Surrogate-model predictions

Compound  Symmetry  Case  Functional  Remark  Result
rock-salt MgO  -  nearest-neighbor pair of substitutional Na on the Mg sublattice and Hf on the Mg site  ML-estimated HSE06  shallow levels aren't counted  ε(+1/0) measured down from the conduction band edge 0.87 eV
wurtzite GaN  P63mc  Cu_Ga substitutional defect next to the Zn_Ga substitutional defect  ML-predicted HSE06  shallow levels aren't counted  distance of the 0/-1 level below the conduction band 2.62 eV
wurtzite ZnO  P63mc  O interstitial and C at an interstitial site side by side  ML-estimated HSE06  shallow levels aren't counted  transition level below conduction band (+2/+1) 1.09 eV
monoclinic Ga2O3  -  Si on Ga's site next to interstitial Be  ML-HSE06  shallow levels aren't counted  CBM-referenced depth of ε(+3/+1) 0.43 eV
hexagonal La2O3  P-3m1  Ga_O-Se_O pair  surrogate HSE06  shallow levels aren't counted  E_C − ε(-1/-2) 0.91 eV
zinc-blende CdTe  -  Se on Te's site next to interstitial H  ML-estimated HSE06  shallow levels aren't counted  CBM-referenced depth of ε(+1/-1) 0.14 eV
crystalline InGaZnO4, with Ga and Zn ordered in rows  -  V_Ga-V_In pair  ML-estimated HSE06  shallow levels aren't counted  energy of the 0/-2 transition below the conduction band bottom 1.5 eV
bulk 2H-MoS2  -  In_Mo-Zn_Mo complex  estimated HSE06  shallow levels aren't counted  E_C − ε(0/-1) 1.42 eV
alpha-quartz SiO2  P3221  Fe_Si substitution next to P at an O site  ML-predicted HSE06  shallow levels aren't counted  transition level below conduction band (+3/+2) 6.76 eV
monoclinic ZrO2  -  complex of C on the Zr site and N in place of one O atom  ML-estimated HSE06  shallow levels aren't counted  charge transition level (+3/-1) below the conduction band minimum 2.88 eV
α-Al2O3  -  Ni on Al's site next to Ti on Al's site  ML-HSE06  shallow levels aren't counted  transition level below conduction band (+2/+1) 7.49 eV
4H-SiC  -  W on C's site next to interstitial C  ML-estimated HSE06  shallow levels aren't counted  0/-1 transition level relative to the CBM (downward) 0.28 eV
HfO2  Pca21  complex of Mn at a Hf site and W at a Hf site  ML-estimated HSE06  shallow levels aren't counted  transition level below conduction band (-3/-4) 0.88 eV
bixbyite Y2O3  -  interstitial Fe paired with a N atom at an interstitial site  ML-predicted HSE06  shallow levels aren't counted  depth of the 0/-1 level below the CBM 1.92 eV
rhombohedral perovskite LaAlO3  -  complex of an empty Al lattice site and P substituting for La at nearest-neighbour separation  ML-predicted HSE06  shallow levels aren't counted  E_C − ε(-3/-5) 0.66 eV
wurtzite AlN  P63mc  Ga_Al-Cl_i complex  surrogate HSE06  shallow levels aren't counted  charge transition level (+1/0) below the conduction band minimum 2.46 eV